Neural-network predictions for materials that may not exist:

* tetragonal ScZr2CuN (P4/mmm, tetragonal): ML-r2SCAN meta-GGA R(450 nm) 49.5 %
* rhombohedral HgBiLu (R3m, rhombohedral): ML-r2SCAN+rVV10 R(450 nm) 54.1 %
* hexagonal AlGeBi (P6_422, hexagonal): ML-r2SCAN meta-GGA R(450 nm) 62.1 %
* tetragonal Ca3Sc3Ta2Si12 (I4mm, tetragonal): ML-r2SCAN meta-GGA R(450 nm) 49.6 %
* orthorhombic YNi5Si3 (Cmcm, orthorhombic): ML-r2SCAN meta-GGA R(450 nm) 46.8 %
* orthorhombic VRh3Zn2 (Cmmm, orthorhombic): ML-r2SCAN meta-GGA R(450 nm) 60.2 %
* orthorhombic In3Ga9Al2 (Immm, orthorhombic): ML-r2SCAN meta-GGA R(450 nm) 86.8 %
* monoclinic Y2InSn (P2_1/m, monoclinic): ML-r2SCAN meta-GGA R(450 nm) 43.7 %
* hexagonal ScPd6Sn4 (P-6m2, hexagonal): ML-r2SCAN meta-GGA R(450 nm) 50.3 %
* YbCdIn4Ni5Sn2 (P4/mbm): ML-r2SCAN meta-GGA R(450 nm) 50.4 %
* monoclinic Cu2Pd2P (C2/c, monoclinic): ML-r2SCAN meta-GGA R(450 nm) 47.7 %
* hexagonal Zn6RuGa2 (P-62m, hexagonal): ML-r2SCAN meta-GGA R(450 nm) 60.0 %